ML-r²SCAN+rVV10 gives Ba2Ca4Nb9C3 (space group P4132) a net moment of 0.001 μB/atom.
ML-r²SCAN gives Ca$_2$Pd$_3$As (space group Fmmm) a resistivity times mean free path along worst axis of 67 ×10⁻¹⁶ Ω m².
ML-r²SCAN+rVV10 predicts that a film of hexagonal CaTa$_4$O$_{11}$(11-20) on monoclinic lanthanum oxyorthosilicate (10-1) has an interface dipole of 0.86 eV.
ML-r²SCAN gives GdFeO3-type NaPaO$_3$ (for T = 300 K) a heat capacity weighted anharmonic linewidth percent of frequency of 4.63.
ML-r²SCAN predicts that Sc$_{12}$MnBe$_2$Sn$_6$Pd$_2$ (space group Cm) has a states at the Fermi level of 0.484 per eV per atom.
ML-r²SCAN with HSE06 band edges predicts that Mg incorporated on the Na sublattice ($\mathrm{Mg_{Na}}$) in NaLiCN$_2$ (space group P4/nmm) (remark: further charges may be stable) has a transition level below conduction band (+1/0) of 0.69 eV.
ML-r²SCAN predicts that Ti3B16O6N16 (space group P-3) has a density of 2.52 g/cm³.
ML-r²SCAN predicts that Li$_2$RhAl (space group F-43m) has an interband ε2 (0.5 eV) of 42.3.
ML-r²SCAN+U gives Ba$_2$V$_3$F$_{12}$ (space group P-1) a magnon bandwidth of 51 meV.
ML-r²SCAN+rVV10 gives Cu3Au(111) on SrF2(111) (fluorite structure) a spacing of 2.41 Å.
ML-r²SCAN predicts that Ba$_3$Zn$_2$Bi$_3$As$_2$Pt$_{25}$ (space group Pm) has a cohesive energy of 5.09 eV/atom.
ML-r²SCAN+rVV10 and r²SCAN gives ordered MgTe$_{0.75}$Se$_{0.25}$ (space group R3m) a size of hydrostatic d of 0.25 pC/N.